| crystal | space group | system | functional | remark | result |
|---|---|---|---|---|---|
| Fe2Ti2O7 | P-6m2 | (20-21) surface | an ML model of the study of adsorption in HSE06 (starting from r2SCAN's structures) | - | energy of adsorption of NH₃ from the Heyd–Scuseria–Ernzerhof (HSE06) functional -1.20 eV |
| BaGeF₄ | No. 19 | - | ML-r2SCAN+rVV10 | - | estimated E_gap 4.90 eV |
| Mn₈Si(101) slab | No. 139 | - | ML-r²SCAN | - | workfunction 3.81 eV |
| Ir₂USi₂ | No. 139 | - | ML-r²SCAN | - | G 112 GPa |
| ZrSi/N-terminated diamond(111) interface | - | - | ML-r²SCAN | - | interfacial energy γ 4.11 J/m^2 |
| KSrAu10 | Pmmm | - | ML-r²SCAN | - | Drude plasma frequency calculated with r2SCAN 5.35 eV |
| amorphous Hf0.6Zr0.4O2 on InGaAs2 | - | - | ML-r2SCAN with hybrid band edges, after melting in r2SCAN | this method failed a lab check | CBO (insulator relative to the semiconductor) 2.62 eV |
| crystalline Nb3WC4 on amorphous HfO2 with 4.5 O/nm² between them | - | - | ML-r²SCAN | a learned potential made the glass; this method failed a lab check | effective gate work function φm,eff 4.12 eV |
| Co₂Nb₃Mn₅Sr₇O₃₀ | No. 115 | - | ML-r2SCAN+U | - | ωp 1.61 eV |
| In₂Mn₃Sb₃O₁₄ | No. 12 | - | ML-r2SCAN+U | - | G 86 GPa |
| MoTe₂ monolayer on an Au(100) electrode | - | - | ML-r2SCAN+rVV10 with HSE06 band edges | this method failed a lab check | Schottky barrier height for electrons 0.65 eV |
| Mo in hcp Co at 600 K | - | - | ML-r²SCAN | - | free energy change per solute atom on segregation from the bulk to grain boundaries -0.25 eV |
| Ru(0001) on SiO2(001) (α-cristobalite structure) | - | - | ML-r2SCAN+rVV10 with HSE06 band edges | - | Schottky barrier height for electrons 3.56 eV |
| Ra₂BaSb₆S₁₂ | No. 166 | migration of the S vacancy, ion charge: -2, path: the easiest | ML-HSE06 on a learned potential's paths | - | migration energy 0.67 eV |
| Rh₄Cu₁₂V₁₀Mg₃(210) slab | No. 123 | - | ML-r²SCAN | - | workfunction 4.15 eV |
| Y₃SrO₅(001) slab | No. 63 | - | ML-r²SCAN | - | workfunction 3.03 eV |
| Lu₃Pt/a-HfO₂ gate stack | - | - | ML-r²SCAN | a learned potential made the glass | work of separation W_sep without relaxation 3.78 J/m^2 |
| NbTa₂LaN₆ | No. 167 | evaluated at temperature T = 300 K | ML-r²SCAN | - | κ_lat without phonon-isotope scattering 2.95 W/m-K |
| V₂PdBaO₈(0001) slab | No. 147 | - | ML-r²SCAN | - | surface energy γ 0.49 J/m^2 |
| Cs3VO3S | R3c | - | ML-r²SCAN | - | static k value 7.4 |
| GaSb₀.₁₂₅As₀.₈₇₅/GaP₀.₈₇₅As₀.₁₂₅ heterostructure on GaAs(001) | - | - | ML-HSE06 + spin-orbit coupling | this method failed a lab check | VBO (first layer relative to the second layer) 0.45 eV |
| NbBi₂TlTe₂O₁₀(001) slab | No. 2 | - | ML-r²SCAN | - | surface energy γ 0.25 J/m^2 |
| melt-quenched amorphous Ti₂₃.₆La₈.₉W₁.₇O₆₅.₈ | - | - | ML-r2SCAN with HSE06's shift | a learned potential made the glass; this method failed a lab check | estimated Eg (Tauc) 4.18 eV |
| V₂Cr₃Fe₃Li₄S₁₆ | No. 4 | - | ML-r2SCAN+U | - | B0 41.2 GPa |